- Lu₅Si₃ contact to cadmium telluride (110): ML-DFT-r2SCAN interfacial energy -0.2 J/m2
- palladium monotelluride contact to β-Ga₂O₃(001): ML-DFT-r2SCAN interfacial energy 1.4 J/m2
- copper monotelluride contact to InGaAs₂(001): ML-DFT-r2SCAN interfacial energy 0.4 J/m2
- Ca₃Au contact to InAlP₂(001): ML-DFT-r2SCAN interfacial energy -1.4 J/m2
- zirconium disilicide contact to zinc telluride (110): ML-DFT-r2SCAN interfacial energy 0.6 J/m2
- rhenium diboride contact to aluminum nitride (0001̄): ML-DFT-r2SCAN interfacial energy 3.4 J/m2
- Pd₅B₂ contact to O-terminated diamond(111): ML-DFT-r2SCAN interfacial energy -2.7 J/m2
- nickel contact to α-Ga₂O₃(112̄0): ML-DFT-r2SCAN interfacial energy 2.0 J/m2
- LaRh₃ contact to Ga₂AsSb(001): ML-DFT-r2SCAN interfacial energy -0.5 J/m2
- Zr₃Ir contact to gallium arsenide (110): ML-DFT-r2SCAN interfacial energy -0.4 J/m2
- cobalt contact to InAlP₂(110): ML-DFT-r2SCAN interfacial energy 1.5 J/m2
- Zr₆FeAl₂ contact to gallium arsenide (110): ML-DFT-r2SCAN interfacial energy -0.4 J/m2